ML-r2SCAN+U gives rhombohedral ZnCrTi(AsO4)3 in R3c (remark: without LO-TO splitting) a highest optical phonon frequency at Γ of 1005 cm⁻¹. ML-HSE06 + spin-orbit coupling gives the MgS0.375Se0.625/In0.5625Ga0.4375As heterojunction, (110) orientation, at the in-plane lattice constant of InP (remark: this method failed a lab check) an electron barrier from MgS0.375Se0.625 into In0.5625Ga0.4375As of -1.0 eV. ML-HSE06 predicts that the monoclinic C10H18O6Zn (110) surface in P21/c (from the bulk band edges) has an ionization potential of 6.7 eV. ML-r²SCAN predicts that InAlAs2 (001) covered by ZrCr2 has an interfacial energy γ of 0.0 J/m^2. ML-r²SCAN predicts that orthorhombic Nb5Au6Sb in Immm has an estimated energy band gap of 0.0 eV. ML-r²SCAN gives a-Co0.6Ta0.18Ni0.16Zr0.06 (remark: a learned potential made the glass) a per-atom formation energy of 0.0 eV/atom. ML-r2SCAN+rVV10 with HSE06 band edges gives a Co (0001) contact to single-layer arsenene (remark: this method failed a lab check) a Schottky barrier Φ_n of 0.7 eV. ML-r²SCAN gives Ca3V5O12 in Ia-3d a bulk modulus K of 133 GPa.